{"formula": "Cu3Se3Sr", "sg": "No. 223", "xc": "ML-r2SCAN+rVV10", "shear modulus [GPa]": 16.0}